Surrogate-model predictions

ML-predicted r2SCAN+rVV10 gives tetragonal CuInS2(101) covered by trigonal HfSe2(0001) a work of separation per unit area of 0.2 J/m2.
ML-predicted r2SCAN+rVV10 gives L12 NbRh3(111) covered by tetragonal TaMoN(001) a work of separation per unit area of 2.7 J/m2.
ML-predicted r2SCAN+rVV10 predicts that bcc V(100) covered by monoclinic NbAs2(20-1) has a work of separation per unit area of 3.8 J/m2.
ML-predicted r2SCAN+rVV10 gives cubic BAs(110) covered by zinc-blende ZnTe(110) a work of separation per unit area of 0.7 J/m2.
ML-predicted r2SCAN+rVV10 gives hexagonal NiSb(0001) covered by cubic Ir(111) a work of separation per unit area of 4.1 J/m2.
ML-predicted r2SCAN+rVV10 predicts that rhombohedral Cs2O(10-14) covered by cubic LaMg(100) (remark: this method failed a lab check: work of separation) has a work of separation per unit area of 1.4 J/m2.
ML-predicted r2SCAN+rVV10 gives hexagonal Zr(10-11) covered by CaCu5-type YCo5(11-21) a work of separation per unit area of 4.2 J/m2.
ML-predicted r2SCAN+rVV10 predicts that tetragonal Ti5Si4(001) covered by tetragonal Ta2Se(001) has a work of separation per unit area of 1.3 J/m2.
ML-predicted r2SCAN+rVV10 predicts that P63/mmc Be(0001) on Fd-3m YRh2(111) has a work of separation per unit area of 3.1 J/m2.
ML-predicted r2SCAN+rVV10 predicts that tetragonal Ir3Si(101) covered by β-Ta2N(0001) has a work of separation per unit area of 6.7 J/m2.
ML-predicted r2SCAN+rVV10 gives cubic Ca3SnO(110) covered by rock-salt InTe(110) (remark: this method failed a lab check: work of separation) a work of separation per unit area of 1.2 J/m2.
ML-predicted r2SCAN+rVV10 predicts that P-4m2 CdZnTe2(100) [zincblende (110)] on Pnma LaYO3(001) has a work of separation per unit area of 1.1 J/m2.
ML-predicted r2SCAN+rVV10 gives P63/mmc Ru(0001) on Fm-3m ScS(100) a work of separation per unit area of 2.5 J/m2.
ML-predicted r2SCAN+rVV10 gives orthorhombic NiSi(001) covered by tetragonal CoSn2(101) a work of separation per unit area of 1.9 J/m2.
ML-predicted r2SCAN+rVV10 predicts that hcp Er(0001) covered by cubic VH2(111) has a work of separation per unit area of 2.8 J/m2.
ML-predicted r2SCAN+rVV10 predicts that a Ce(111) coating on HfGeO4(001) (scheelite structure) (remark: this method failed a lab check: a work of adhesion's change between two substrates) has an interface separation energy of 2.8 J/m2.